ML estimates:

When the AcBr₃(101̄1) [P6₃/m]/LiRhO₂(101̄4) [R3̄m] interface is calculated with ML-r²SCAN+rVV10 (remark: this method failed a lab check), the work of separation is 0.61 J/m².
When the BaAg₂(112) [Imma]/ScNiSb(110) [F4̄3m] interface is calculated with ML-r²SCAN+rVV10 (remark: this method failed a lab check), the work of separation is 1.58 J/m².
When the In₂Ge₂O₇(010) [C2/m]/Y₃TaO₇(100) [C222₁] interface is calculated with ML-r²SCAN+rVV10 (remark: this method failed a lab check), the work of separation is 2.11 J/m².
We ran ML-r²SCAN+rVV10 on P4/mbm Hf3Ge2(111) on Pnma CaTiO3(100) (remark: this method failed a lab check) and found that its work of separation is 2.24 J/m².
We ran ML-r²SCAN+rVV10 on the La(100) [Fm3̄m]/Ru(101̄1) [P6₃/mmc] interface (remark: this method failed a lab check) and found that its work of separation is 3.62 J/m².
We ran ML-r²SCAN+rVV10 on the Ti₅Si₄(100) [P4₁2₁2]/ThSe(100) [Fm3̄m] interface (remark: this method failed a lab check) and found that its work of separation is 2.08 J/m².
When the AlInP₂(100) [P4̄m2] [zincblende (110)]/GaF₃(011̄2) [R3̄c] interface is calculated with ML-r²SCAN+rVV10 (remark: this method failed a lab check), the work of separation is 1.18 J/m².
When the BeTe(110) [F4̄3m]/Ca₃WO₆(010) [P2₁/c] interface, coincidence cell 2 is calculated with ML-r²SCAN+rVV10 (remark: this method failed a lab check), the work of separation is 1.42 J/m².